# Predictions of a model fitted to DFT for known or invented materials

When a dilute Si impurity in aluminum [Im-3m, cubic] is calculated with ML-r2SCAN meta-GGA, the heat of solution from its element is 0.7 eV. When ZrCuAg2 [Imm2, orthorhombic] is calculated with ML-r2SCAN meta-GGA, the plasma frequency is 4.4 eV. When CuAu(101) on HfGeO4(001) (scheelite structure) is calculated with ML-r²SCAN+rVV10 (remark: this method failed a lab check), the work of separation is 0.7 J/m². When a Cu interstitial defect (Cu_i) in ordered Mg0.5Hg0.5Te [I-42d, tetragonal] is calculated with an ML model of the study of a defect (r²SCAN+rVV10, against HSE06's band edges) (remark: further charges may be stable), the defect's formation energy in mid-gap, under the growth that favours it is 0.7 eV. We ran ML-r2SCAN meta-GGA on the β-Ga2O3(100)–LaPt5 interface and found that its interface energy is 0.5 J/m². We ran ML-r²SCAN+rVV10 with HSE06 band edges on CdP2(100) on a SnWO4(010) substrate and found that its valence offset (film less substrate) is 0.7 eV. When bismuth dioxide [Pbca, orthorhombic] is calculated with ML-r2SCAN meta-GGA (remark: without LO-TO splitting), the top optical phonon is 666 cm-1. We ran ML-r2SCAN meta-GGA on In3Ni3Se2O4 [P6_3/m, hexagonal] (remark: without LO-TO splitting) and found that its top optical phonon is 562 cm-1. When C9H8Cl2O [P-43m] is calculated with ML-r2SCAN meta-GGA, the hole mass is 8 m_e. We ran ML-HSE06 hybrid DFT on non-crystalline 74SrO·19SiO2·7TiO2 (remark: a learned potential made the glass) and found that its estimated gap with tail states is 4.5 eV. We ran ML-r2SCAN meta-GGA on Sr2Al7InSi3O20 [Cmc21] (remark: without LO-TO splitting) and found that its top optical phonon is 1107 cm-1. We ran ML-r2SCAN meta-GGA on non-crystalline 39.9Al2O3·60.1TiO2 (remark: a learned potential made the glass) and found that its static dielectric constant is 16. We ran ML-r²SCAN+U and HSE06 on DyMn(SeO3)2Cl [P2_1/c, monoclinic] and found that its electronic permittivity is 3.3. When the (112) surface of VAsO4 [Cmcm] (from the bulk band edges) is calculated with ML-HSE06 hybrid DFT, the ionization energy is 7.8 eV. When Mg4Ta3NbAlC8 [P1, triclinic] is calculated with ML-r2SCAN meta-GGA, the bulk modulus is 192 GPa. When Sr2Mn2Si2C [C2/m, monoclinic] is calculated with ML-r2SCAN meta-GGA, the energy of formation is -0.3 eV/atom.